ML estimates for known or invented materials.

| Formula | Symmetry | System | Theory | Remark | Result |
|---|---|---|---|---|---|
| amorphous La92Sr8 oxynitride with 60% N | - | - | ML-r²SCAN+rVV10 | a learned potential made the glass | formation energy -2.20 eV/atom |
| Cu2ZnSiSe3S | P1 | temperature: 300 | ML-r2SCAN | - | mean lattice thermal conductivity with one isotope of each element at 300 K by the Boltzmann equation in r2SCAN 5.2 W/(m K) |
| Zn0.1875Cd0.8125Te/HgTe on In0.375Al0.625Sb(110) | - | - | ML-HSE06+SOC | this method failed a lab check | electron barrier from the first layer into the second -0.89 eV |
| Ag2TeO3 | P21/c | - | ML-r2SCAN | - | mean electron mass 1.13 electron masses |
| Zn3Se2S | Cc | sulfur-on-zinc antisite defect | ML-DD-RSH-CAM | further charges may be stable | transition level above valence band (+1/0) 0.83 eV |
| ScPd2Ga/AlN(0001) interface | - | - | ML-r²SCAN with HSE06 band edges | this method failed a lab check | electron barrier 2.84 eV |
| amorphous Se-Sb-Ge-As (21 at.% Sb, 17 at.% Ge and 6 at.% As, balance Se) | - | - | ML-r²SCAN+D3 | a learned potential made the glass | predicted gap without tail states 1.55 eV |
| LuPdGa2 | P4/mmm | (221) slab | ML-PBEsol | - | work function 3.93 eV |